Estimates for ideal, clean interfaces

| Formula | Functional | Remark | Result |
|---|---|---|---|
| tin(IV) fluoride (001) (I4/mmm)/rubidium manganese fluoride (100) (Pm-3m) stack | ML-estimated r²SCAN+rVV10 | - | work of separation (WoS) 0.38 J/m² |
| yttrium scandate (110) (Pnma)/lithium oxide (111) (Fm-3m) stack | ML-estimated r²SCAN+rVV10 | - | work of separation (WoS) 0.85 J/m² |
| Co2MnSi(110) (Fm-3m)/calcium peroxide (001) (I4/mmm) stack | ML-estimated r²SCAN+rVV10 | this method failed a lab check: work of separation | work of separation (WoS) 3.35 J/m² |
| I4/m Ta4N5(001) on Fm-3m Rh(111) | ML-estimated r²SCAN+rVV10 | - | work of separation (WoS) 3.77 J/m² |
| copper dialuminide (101) (I4/mcm)/NdRhO3(001) (Pnma) stack | ML-estimated r²SCAN+rVV10 | this method failed a lab check: work of separation | work of separation (WoS) 3.29 J/m² |
| Fd-3m NdPt2(110) on Pm-3m ZrRu(100) | ML-estimated r²SCAN+rVV10 | - | work of separation (WoS) 4.07 J/m² |
| Pd2Ge(11-21) (P-62m)/tantalum dioxide (100) (P4_2/mnm) stack | ML-estimated r²SCAN+rVV10 | - | work of separation (WoS) 1.11 J/m² |
| La(001) on BaSO4(100) (baryte structure) | ML-estimated r²SCAN+rVV10 | this method failed a lab check: a work of adhesion's change between two substrates | interfacial cleavage energy 0.92 J/m² |